These calculated values have been blurred a little, so none is exact.

Here the conduction band offset (PbTiO₃ relative to BaTiO₃) for the junction between BaTiO₃ and PbTiO₃ (substrate: LaAl₀.₇₅In₀.₂₅O₃(001)) (remark: this method failed a lab check: barrier for electrons) is given by approximate dielectric-dependent hybrid + SOC as 0.05 eV.
Approximate r2SCAN+rVV10 with HSE06 band edges conduction band offset (GaS relative to WTe₂) for a GaS/WTe₂ van der Waals heterostructure: about 0.2 eV.
Turning to Fᵢ diffusion in rutile SnO₂ (singly positive), the approximate HSE06 migration energy (Em) parallel to [1 1 0] amounts to 1.9 eV.
The approximate r2SCAN prediction for the migration energy (Em) parallel to [0 0 1] of Ruᵢ diffusion in polar orthorhombic HfO₂ (singly positive, unpaired electrons: 1) is 2.29 eV.
